These calculated values have been blurred a little, so none is exact.

Note that the approximate PBE0 E_b (> 0 is attractive) for (Vac_{Be}–H_{i})^{×} from Vac_{Be}′ + H_{i}^{•} for a vacancy of Be next to interstitial H in wurtzite BeO (P63mc) is about 2.65 eV.
Question: For S replacing Ge or Si at the interface between Ge and the Si(110) substrate (1.59×10¹⁴ per cm²), what is the transfer energy from bulk Si to bulk Ge in approximate DFT-r2SCAN? Answer: -0.08 eV.
Based on approximate PBE0, the (0/+1) CTL above the VBM for a defect pair of a Si-on-N antisite and B on the Si site in β-Si3N4 (remark: B_Si–Si_N(0) can rearrange into a lower defect; B_Si–Si_N can rearrange into a lower defect) is estimated at 2.0 eV.
With exchange and correlation described by approximate DFT-r2SCAN, the (0/+1) CTL above the VBM for a defect pair of Mg on the Ga site and Cl on the O site in monoclinic Ga2O3 is 0.1 eV.
The E_a for diffusion for vacancy-mediated Ga diffusion on the Ir sublattice in Ir, according to approximate DFT-r2SCAN, is about 3.81 eV.
If you need the work of separation without relaxation for single-layer MoSe2 supported on ZrC(100), approximate r2SCAN+rVV10 gives 0.47 J m-2.
The approximate DFT-HSE06 value of the E_b (> 0 is attractive) for neutral defects for a defect pair of Li on the Ga site and Fe on the Ga site in monoclinic Ga2O3 is about -0.05 eV.
Approximate r2SCAN+rVV10 with HSE06 band edges valence band discontinuity ΔE_v (positive if higher in CdS) for CdS(110) [F-43m] on BaSiO3(001) [P212121]: 1.40 eV.
Result for a MoTeSe/CdPSe3 heterobilayer (remark: this method failed a lab check: barrier for holes), approximate r2SCAN+rVV10 with HSE06 band edges level, valence band discontinuity ΔE_v (positive if higher in CdPSe3): -0.81 eV.
Result for Ca on La's site next to F on O's site in rhombohedral LaAlO3 (R-3c), approximate PBE0 level, E_b (> 0 is attractive) for (Ca_{La}–F_{O})^{•} from Ca_{La}^{×} + F_{O}^{•}: -0.16 eV.
The approximate HSE06 with spin–orbit coupling functional places the valence band discontinuity ΔE_v (positive if higher in Cd0.1875Mg0.8125S) for the interface of Cd0.1875Mg0.8125S with MgS (substrate: MgS(001)) at 0.44 eV.
For a system consisting of a defect pair of Sr on the Zr site and Nb on the Zr site in monoclinic ZrO2 (P21/c) (remark: the host may rearrange around Nb_Zr–Sr_Zr(+2); a lower state of Nb_Zr–Sr_Zr(+2) may be missing; the host may rearrange around Sr_Zr(+2)), the approximate DFT-HSE06 E_b (> 0 is attractive) for Fermi level at the host's own trapped hole's level is about 0.25 eV.
The approximate PBE0 functional places the E_b (> 0 is attractive) for (Al_{Zn}–Si_{Zn})^{•••} from Al_{Zn}^{•} + Si_{Zn}^{••} for a defect pair of Si on the Zn site and Al on the Zn site in ZnO at -1.5 eV.
